Estimates, from a fitted model

For each compound: ML-estimated static dielectric constant; ML-estimated bulk modulus [gigapascals]
Nb2ZrZnO8 26.1 180
cesium trifluorozincate 8.3 43.3
YEuO3 18.5 146
PbY2BaO6 20.4 129
B2NiO6Sn 8.5 168
N6Br6 4.48 7.5
SrGe0.52Ti0.48O3 (Pm-3m) 49.8 173
W2LaK3O9 12.9 56
orthorhombic Ba1.2Ca1.8Si2O7 (Ima2) 10.8 89
PbTi0.5Hf0.5O3 383 100
Pb2Tb2S2O5 29.0 83
Ba2Gd0.05Tb0.95NbCe0.018O6.036 41.4 145
TiTa2MgO8 27.5 175
Sr0.5Ba1.5ZrSnO6 24.0 158
ZnInO3 11.2 169
Mn2Br2O 8.5 30.5
Ce4Ti2Se3O7 25.3 104
NbTiYb4Na3O12 20.4 119
Pb0.9Cd0.1F2 30.1 59
BaGeS3 10.5 30.0
zinc metagermanate 13.2 195
Nb9Co3Se3Cl2O32 14.5 88
Gd2ZnO4 (I4/mmm) 16.7 127
Cd0.86Ba0.14MnO3 22.3 184
rhombohedral LaBa3P3O12 (R-3m) 10.6 81
BaNaF3 11.2 55
SnCl0.2Br0.8O0.43 18.1 19.2
Sm2S2Se 15.5 69
Zn3EuSn3I2Br18 6.7 12.4
Al0.8In0.2Sb 12.7 54
Tm0.8Yb0.2TiNbO6 25.0 163
Sr2ZnB2O6 10.3 89